compound, space group, functional, ω_p [eV]
tetragonal CaMgSr5, "P4/mmm, no. 123", ML-r2SCAN, 2.43